{"compound": "NiV2O6", "space_group": "R3", "method": "ML-r2SCAN+U", "bandwidth of the spin-wave dispersion [meV]": 2.8}